All values below are estimates from a machine-learned model of what the named method would give, not calculations or measurements. Some random noise has been added.

The association energy for neutral pair from neutral constituents (positive means attraction) for the Y(Ge)-O(Ge) complex in Ge, according to ML-predicted HSE06, is 3.19 eV.
In the ML-predicted HSE06 description of the Cd(Ga)–V(O) pair in monoclinic Ga1 In1 O4 Zn1 (P2/m, No. 10, long-range-ordered alloy), the E_b for neutral pair from neutral constituents (isolated defects minus complex) is 2.52 eV.
Within the ML-predicted r2SCAN approximation, the interface segregation energy (referenced to the dopant inside the semiconductor, negative if the best interface site attracts it) for an extra hydrogen atom between lattice sites in the interfacial region of Lu5Si3/Si(001) (remark: an idealized interface) takes the value -0.74 eV.
We report the ML-predicted r²SCAN+rVV10 work of separation for Ir(111) on Nb2O5(110) (B-type pentoxide type) with silicon at 0.50 monolayer coverage between them (remark: this method failed a lab check: a work of adhesion's change between two substrates) as 1.89 J/m2.
The segregation energy (dopant energy at the best interface site minus that inside the semiconductor) that ML-predicted r2SCAN assigns to an interstitial zirconium atom located at the Si(001)/Cr (bcc) boundary (remark: an idealized interface) is -2.9 eV.
